tetragonal UPdGa2 in #129 | ML-DFT (r2SCAN) | total DOS at the Fermi energy 0.6 per eV per atom
CaMgFe2Th2(PO4)6 in R3 | ML-r²SCAN+U | μ$_{0M}$ 0.10 T
Hg$_{6}$Ge$_{2}$O$_{7}$ in C2/m, at 300 K | ML-DFT (r2SCAN) | ω at 90% κ$_{ph}$ accumulation 167 1/cm
Ba4CaIr3O12 in I4/mmm | ML-DFT (r2SCAN) | vibrational free energy at 50 K 54 meV atom⁻¹
Ga$_{9}$Mn$_{2}$Ca in P6/mmm | ML-DFT (r2SCAN) | CIELAB lightness 82
Pd$_{2}$BiO$_{7}$ in I4$_{1}$/amd | ML-DFT (r2SCAN) | N(E$_{F}$) 0.34 per eV per atom
Li2SiS3 in Imm2 | ML-DFT (r2SCAN) | mean LO phonon frequency ω$_{LO}$ 56 meV
Al$_{5}$Co$_{2}$Mg in Immm | ML-DFT (r2SCAN) | unscreened intraband plasma energy 4.5 eV